One useful number: Cr4Au has an ML-estimated thermal expansion coefficient of 11 10⁻⁶/K.